These notes report only estimates from a machine-learned model of what the named methods would give, not calculations or measurements. Some random noise has been added.

For a single Te atom replacing Si at the Ti2AlN/Si (110) interface (remark: an idealized interface), the interfacial segregation energy at the ML-DFT-r2SCAN level of theory is about -1.5 eV.
The ML-DFT-r2SCAN number for the bulk-to-interface transfer energy (dopant energy at the best interface site minus that in the semiconductor) of the H interstitial located at the SiGe (100)/V3Si boundary (remark: an idealized interface) is about -1.6 eV.
The ML-DFT-r2SCAN data give the best-site segregation energy (interface minus semiconductor interior) for Fe at an interstitial site at an interface site in the Rh2Sb/Si (100) stack (remark: an idealized interface) as -1.76 eV.
Property: segregation energy (negative when the best interface site is more stable than a site inside the semiconductor); system: an interstitial Cl atom in the interfacial region of VH2/Si (100) (remark: an idealized interface); ML-DFT-r2SCAN value: -4.4 eV.
